Estimates for ideal, clean interfaces

| Crystal | Functional | Work of separation [J/m²] |
|---|---|---|
| Pm-3m ZrRu(111) on Cmcm NiB(111) | ML-predicted r2SCAN+rVV10 | 4.29 |
| LiZn(111) (Fd-3m) with a NbN(100) (Fm-3m) overlayer | ML-predicted r2SCAN+rVV10 | 1.46 |
| MoC(10-10) (P-6m2) with a Ni3Si(110) (Pm-3m) overlayer | ML-predicted r2SCAN+rVV10 | 4.83 |
| Ru5Si3(010) (Pbam) with a MgAu(111) (Pm-3m) overlayer | ML-predicted r2SCAN+rVV10 | 2.94 |